Machine-learning estimates, not calculations

compound & space group & system & theory & remark & result \\
\hline
rutile SnO2 & - & nearest-neighbor pair of substitutional silicon on the tin sublattice and a carbon atom occupying an oxygen site & surrogate HSE06 & shallow levels aren't counted & location of ε(+4/+2) above the valence band edge 1.67 eV \\
beta-Ga2O3 & C2/m & substitutional F on the O site with interstitial Cu as its nearest neighbour & surrogate HSE06 & shallow levels aren't counted & thermodynamic charge transition level (+2/0) from the valence band 3.56 eV \\
bulk 2H-MoS2 & - & nearest-neighbour configuration of N on the S sublattice and a vacancy on the Mo sublattice & surrogate HSE06 & shallow levels aren't counted & position of the -2/-3 level above the VBM 1.27 eV \\
cubic Sc2O3 & Ia-3 & Y_Sc-Zr_Sc pair & ML-estimated HSE06 & shallow levels aren't counted & +1/-1 level relative to the VBM 5.14 eV \\